Estimates, from a fitted model

Table. ML-estimated forbidden gap [eV].
CuGa2S4 | 1.6
Sr0.8La0.2Ti0.89Fe0.11O3 | 2.6
Ag0.0394Cu1.9306Zn0.98Ge0.09Si0.93Se4 | 2.1
Si0.81Co0.19O2 | 4.3
As4BiCs5O12 | 3.6
Cs2NaSmCl5.94Sb0.06 | 5.6
Hg3AgNbS6 | 1.8
Ga0.19In0.81N | 1.3
BaCl4MoO9 | 3.3
orthorhombic AgFe0.2Ga0.8O2 (Pna2_1, #33) | 2.1
GaN0.8O0.2 | 3.2
Na2Sc2GeS6 | 2.6
Ba0.6Sr0.4O | 4.6
Bi3Cs2CuTe6 | 0.36
Ba4Bi3ClO8 | 3.1
ordered Rb1.5Li0.5MoO4 | 4.6
GaNb24O39 | 0.44
Ba0.05Te0.08Pb0.95O0.92 | 1.9
RbSn2 | 0.62
Ca10Si16(B2O17)3 | 7.8
As3Cr2S9 | 1.3
CrFO | 3.2
Ba2InO6P | 4.0
LiO12Sr4Ta3 | 4.5